Estimated by a model fitted to DFT

surrogate HSE run on α-quartz SiO2 [P3221], Nb on Si's site next to P on Si's site (remark: shallow levels aren't counted) finished: charge-state transition level (+1/+2) referenced to the VBM = 3.37 eV
ML-HSE run on ZnO, substitutional titanium on the zinc site adjacent to an interstitial hydrogen atom finished: complex binding energy for (Ti_{Zn}-H_{i})^+3 from Ti_{Zn}^+2 + H_{i}^+1 (energy cost of separating the pair) = -0.92 eV
surrogate HSE run on GaN, substitutional yttrium on the gallium site adjacent to the nitrogen self-interstitial finished: complex binding energy for (Y_{Ga}-N_{i})^+1 from Y_{Ga}^0 + N_{i}^+1 (energy cost of separating the pair) = 0.03 eV
estimated r²SCAN run on rhombohedral YOF, diffusion of interstitial palladium, +2 charge state finished: migration barrier = 2.1 eV
estimated HSE run on HfZrO4 [Pc], In on Zr's site next to W on Hf's site, an ordered alloy finished: complex binding energy for (In_{Zr}-W_{Hf})^-5 from In_{Zr}^-1 + W_{Hf}^-4 (energy cost of separating the pair) = -0.3 eV
estimated HSE run on Y3Al5O12 [Ia-3d], Ge migration by the interstitial mechanism, garnet, charge +2 finished: migration barrier = 0.83 eV
ML-HSE run on β-Ga2O3, diffusion of interstitial nickel, neutral finished: migration barrier = 0.39 eV
surrogate HSE run on bixbyite Y2O3, substitutional carbon on the oxygen site adjacent to an interstitial manganese atom (remark: shallow levels aren't counted) finished: charge-state transition level (-2/-1) under the CBM = 0.91 eV
ML-estimated HSE run on Ge, vanadium substitutional adjacent to a zinc substitutional finished: complex binding energy for (vanadium_{Ge}-Zn_{Ge})^-1 from vanadium_{Ge}^+1 + Zn_{Ge}^-2 (energy cost of separating the pair) = 0.91 eV
surrogate r²SCAN run on orthorhombic YF3, diffusion of fluorine-site iodine via fluorine vacancies, -1 charge state finished: migration barrier = 2.39 eV
ML-HSE run on AlN, substitutional tellurium on the nitrogen site adjacent to an interstitial chlorine atom finished: complex binding energy for (Te_{N}-Cl_{i})^+1 from Te_{N}^+1 + Cl_{i}^0 (energy cost of separating the pair) = 0.46 eV
ML-estimated HSE run on 4H-SiC [P63mc, #186], substitutional rhenium on the carbon site adjacent to substitutional tin on the silicon site finished: complex binding energy for (Re_{C}-Sn_{Si})^+1 from Re_{C}^+1 + Sn_{Si}^0 (energy cost of separating the pair) = 0.24 eV
surrogate HSE run on monoclinic ZrO2, substitutional beryllium on the zirconium site adjacent to substitutional sulfur on the oxygen site finished: complex binding energy for neutral defects (energy cost of separating the pair) = 3.96 eV
ML-predicted r²SCAN run on hexagonal BN, diffusion of interstitial cobalt, +1 charge state finished: migration barrier = 0.26 eV
ML-estimated HSE run on α-Al2O3 [R-3c, #167], substitutional indium on the aluminum site adjacent to substitutional tin on the aluminum site finished: complex binding energy for (In_{Al}-Sn_{Al})^-1 from In_{Al}^0 + Sn_{Al}^-1 (energy cost of separating the pair) = 0.24 eV
ML-HSE run on 2H-MoS2, substitutional calcium on the molybdenum site adjacent to a vacant sulfur site (remark: shallow levels aren't counted) finished: charge-state transition level (-1/0) referenced to the VBM = 0.54 eV